# Estimates from a network trained on simulations

With ML-r2SCAN meta-GGA, we obtain for TmGa2GeIr2 [Pm-3m, cubic] a C11 of 240 GPa.
With ML-r2SCAN+rVV10, we obtain for SnCrSe [P4/nmm, tetragonal] a C11 of 105 GPa.
Calculations on Pt5Ag4Ni [P4/mmm, tetragonal] with ML-r2SCAN meta-GGA yield a C11 of 298 GPa.
With ML-r2SCAN+U, we obtain for NbMnLaSr3O8 [Amm2, orthorhombic] a C11 of 218 GPa.
Calculations on NiMn3Ti3Ta [R-3m, rhombohedral] with ML-r2SCAN meta-GGA yield a C11 of 265 GPa.
With ML-r2SCAN+U, we obtain for Mn3BaSb3O11 [Cmcm, orthorhombic] a C11 of 230 GPa.
With ML-r2SCAN+rVV10, we obtain for Y9Ac3Ge4Te6Se2 [P4/nmm, tetragonal] a C11 of 131 GPa.
Calculations on TaO5V [P4/n, tetragonal] with ML-r2SCAN meta-GGA yield a C11 of 166 GPa.